Machine-learning estimates, not calculations

cubic C [Fd-3m], vanadium interstitial defect paired with a vanadium interstitial defect by ML-predicted HSE06 -> pair binding energy ((vanadium_i–vanadium_i) (q = +1) from vanadium_i (q = 0) + vanadium_i (q = +1), energy released on pairing) 3.14 eV
wurtzite AlN, vacancy on the N sublattice as a nearest neighbour of La on the Al sublattice by estimated HSE06 -> binding energy (positive if they attract) (between neutral defects) 1.79 eV